# Properties predicted by machine learning for possibly hypothetical materials

[ML-DD-RSH-CAM] HgGa4As4Se [R3m, No. 160], N-for-As substitution (remark: further charges may be stable): (1−/0) defect level above the top of the valence band = 0.88 eV
[ML-r2SCAN with HSE06 band edges] BaSrZn2O2Se2 [P3m1], N on O's site (remark: further charges may be stable): (1−/0) defect level above the top of the valence band = 1.90 eV
[ML-HSE] silver gallium ditelluride (AgGaTe2) [I-42d, No. 122], Fe-for-Ga substitution (remark: further charges may be stable): (1−/0) defect level above the top of the valence band = 0.26 eV
[ML-HSE] magnesium diselenite (MgSe2O5) [Pbcn, No. 60], Br-for-O substitution (remark: further charges may be stable): (1−/0) defect level above the top of the valence band = 2.72 eV
[ML-r2SCAN+rVV10 with HSE06 band edges] La3CuSnSe7 [P63], Co on Sn's site (remark: further charges may be stable): (1−/0) defect level above the top of the valence band = 0.42 eV
[ML-HSE] ordered Ga0.25Al0.75As [P-43m, No. 215], As-on-Al antisite defect (remark: further charges may be stable): (1−/0) defect level above the top of the valence band = 2.01 eV
[ML-DD-RSH-CAM] NiNb2N4 [P-1, No. 2], N self-interstitial (remark: further charges may be stable): (1−/0) defect level above the top of the valence band = 1.33 eV
[ML-HSE] Mg3AgSb3 [P2_1, No. 4], Ge-for-Sb substitution (remark: further charges may be stable): (1−/0) defect level above the top of the valence band = 0.00 eV
[ML-HSE] TiGeTe6 [C2/m, No. 12], N-for-Te substitution (remark: further charges may be stable): (1−/0) defect level above the top of the valence band = 0.00 eV
[ML-HSE] Ga5P3Se3 [Pmm2, No. 25], C-for-Se substitution (remark: further charges may be stable): (1−/0) defect level above the top of the valence band = 0.37 eV
[ML-DD-RSH-CAM] Na2Be5O6 [P-4m2, No. 115], O-site vacancy (remark: further charges may be stable): (1−/0) defect level above the top of the valence band = 7.57 eV
[ML-r2SCAN with HSE06 band edges] Al8In4As9P3 [P-43m, No. 215], P-on-In antisite defect (remark: further charges may be stable): (1−/0) defect level above the top of the valence band = 1.89 eV
[ML-HSE] CuHg2InS4 [I-42m, No. 121], Hg-site vacancy (remark: further charges may be stable): (1−/0) defect level above the top of the valence band = 0.11 eV
[ML-DD-RSH-CAM] sodium beryllium phosphate (NaBePO4) [Pna2_1, No. 33], Au-for-O substitution (remark: further charges may be stable): (1−/0) defect level above the top of the valence band = 7.22 eV
[ML-HSE] KZn4P3 [Cmcm, No. 63], O-for-P substitution (remark: further charges may be stable): (1−/0) defect level above the top of the valence band = 0.97 eV
[ML-r2SCAN with HSE06 band edges] magnesium chromate(VI) (MgCrO4) [Cmcm, No. 63], Sb-for-Cr substitution (remark: further charges may be stable): (1−/0) defect level above the top of the valence band = 2.25 eV
[ML-r2SCAN+rVV10 with HSE06 band edges] lead monosulfide (PbS) [Fm-3m, No. 225], N-for-S substitution (remark: further charges may be stable): (1−/0) defect level above the top of the valence band = 0.00 eV
[ML-HSE] FeAl2Se3S [P1], Ba on S's site (remark: further charges may be stable): (1−/0) defect level above the top of the valence band = 2.02 eV
[ML-r2SCAN with HSE06 band edges] InSc2P3 [Cc, No. 9], Ni-for-In substitution (remark: further charges may be stable): (1−/0) defect level above the top of the valence band = 0.43 eV
[ML-r2SCAN+rVV10 with HSE06 band edges] Ag2WS4 [I-42m], interstitial W (remark: further charges may be stable): (1−/0) defect level above the top of the valence band = 1.78 eV
[ML-HSE] ZrW2O8 [P213], Nb on Zr's site (remark: further charges may be stable): (1−/0) defect level above the top of the valence band = 4.49 eV
[ML-r2SCAN with HSE06 band edges] Y2O3 [P-3m1], Ta on Y's site (remark: further charges may be stable): (1−/0) defect level above the top of the valence band = 5.25 eV
[ML-r2SCAN with HSE06 band edges] Al5As3Se3 [Pmm2, No. 25], Ti-for-Al substitution (remark: further charges may be stable): (1−/0) defect level above the top of the valence band = 1.82 eV
[ML-HSE] ordered TiPtSn0.5Si0.5 [Pm, No. 6], Ga-for-Si substitution (remark: further charges may be stable): (1−/0) defect level above the top of the valence band = 0.03 eV
[ML-r2SCAN with HSE06 band edges] Na3SbO3 [I-43m, No. 217], N-for-O substitution (remark: further charges may be stable): (1−/0) defect level above the top of the valence band = 2.03 eV
[ML-HSE] BaGa2Si2O8 [C2/c, No. 15], K-for-Ba substitution (remark: further charges may be stable): (1−/0) defect level above the top of the valence band = 0.67 eV
[ML-r2SCAN with HSE06 band edges] yttrium orthoniobate (YNbO4) [P2/c, No. 13], Y self-interstitial (remark: further charges may be stable): (1−/0) defect level above the top of the valence band = 4.47 eV
[ML-DD-RSH-CAM] Ag2CdSiTe4 [I-42m, No. 121], Ir-for-Cd substitution (remark: further charges may be stable): (1−/0) defect level above the top of the valence band = 1.08 eV
[ML-HSE] RaAg2O2 [I4_1/amd, No. 141], N-for-O substitution (remark: further charges may be stable): (1−/0) defect level above the top of the valence band = 1.50 eV
[ML-r2SCAN with HSE06 band edges] Pb3GeO5 [P2_1, No. 4], Bi-for-Pb substitution (remark: further charges may be stable): (1−/0) defect level above the top of the valence band = 2.98 eV
[ML-DD-RSH-CAM] MoNBr2 [Ama2], Br on N's site (remark: further charges may be stable): (1−/0) defect level above the top of the valence band = 1.86 eV
[ML-DD-RSH-CAM] Ca3HfZr2N6 [C2/m], Li on Ca's site (remark: further charges may be stable): (1−/0) defect level above the top of the valence band = 0.00 eV